Pb5SeS4(100) [I4/m, no. 87]; ML-DFT-r2SCAN; ionisation energy 4.68 eV
Mg4Cd2Ag2Au11 [C2/m, no. 12]; ML-DFT-r2SCAN; resistivity ρ at 300 K 7.4 μΩ cm
amorphous In22Se78; ML-r2SCAN+rVV10 (remark: a learned potential made the glass); elastic modulus 22.0 GPa
Pt3Sn(111) deposited on thortveitite-type Sc2Si2O7(110); ML-r2SCAN+rVV10 with HSE06 band edges; Schottky barrier to the conduction band 2.49 eV